Task: estimate the ML-r2SCAN meta-GGA result for IrMnZnSi (No. 146).
Answer: reflectance (550 nm) 46.5 %

Q: What does ML-r2SCAN meta-GGA give for Ta2Ti3Al (P63/mmc)?
A: The interband ε2 (0.5 eV) is 76.

Q: What does ML-r2SCAN+rVV10 give for MgLaCsBr₆ (No. 163)?
A: The cohesive energy is 3.75 eV/atom.

Task: estimate the ML-r2SCAN shifted to the HSE06 gap result for Ta₃YO₉ (No. 62).
Answer: refractive index at 589 nm 2.23

Task: estimate the ML-r2SCAN+rVV10 result for R-3c PrAlO3(0001) on Fd-3m C(100).
Answer: interface dipole -2.32 eV

Q: What does ML-r2SCAN meta-GGA give for In₂Ru₅SiC₂ (No. 127)?
A: The spin polarisation of current is 8 %.

Task: estimate the ML-r2SCAN meta-GGA result for NiGaSc₂Ca₈ (No. 160).
Answer: elastic constant (C12) 17 GPa

Q: What does ML-HSE06 with spin–orbit coupling give for the In₀.₆₈₇₅Ga₀.₃₁₂₅As₀.₆₂₅Sb₀.₃₇₅/In₀.₇₅Ga₀.₂₅As₀.₈₁₂₅P₀.₁₈₇₅ interface, coherently strained to (110)-oriented AlSb?
A: The estimated second layer's gap is 0.230 eV.

Task: estimate the ML-r2SCAN meta-GGA result for GaPtSc (No. 74).
Answer: permittivity at 633 nm (ε1) -1.9

Task: estimate the ML-r2SCAN shifted to the HSE06 gap result for sodium octahydridotriborate (No. 1).
Answer: birefringence at 589 nm 0.067

Q: What does ML-r2SCAN meta-GGA give for Y₃Mg₂SiAs₄Ir₆ (No. 187)?
A: The absorption of a small sphere in water (700 to 1350 nm) is 5.49 μm²/μm³.

Q: What does ML-r2SCAN+rVV10 give for MnMgY₃Ca₃Te₁₁ (No. 166)?
A: The width of hyperbolic range is 0.000 eV.